Estimated by a model fitted to DFT

formula	symmetry	case	method	result
monoclinic HfO2	P21/c	Sn on Hf's site next to interstitial Co	ML-HSE06	binding energy (positive if they attract) (Sn_Hf(-1) + Co_i(0) → Sn_Hf–Co_i(-1)) 0.72 eV
3C-SiC	F-43m	Al on Si's site next to As on Si's site	surrogate HSE06	binding energy (positive if they attract) (Al_Si(-1) + As_Si(+1) → Al_Si–As_Si(0)) 0.44 eV
alpha-Al2O3	R-3c	lithium-yttrium pair (Li_Al–Y_Al)	ML-estimated HSE06	binding energy (positive if they attract) (Fermi level at the conduction band's bottom) 0.24 eV